Estimates, from a fitted model

Columns: ML-estimated melting point [kelvins]; ML-estimated atomic volume [Å³]
EuNa₃Br₆: 819, 31
Al₀.₅₃Rh₀.₄₇ (space group #225): 2219, 13.5
Rh3Pb2Pt2: 1346, 16.8
SrICl: 975, 32
Ru₅Ge₃: 1732, 14.0
potassium tetrabromogallate (KGaBr₄): 565, 34
Ge₂FeBi: 879, 18.8
Cr₃Bi₂Se₂: 1121, 22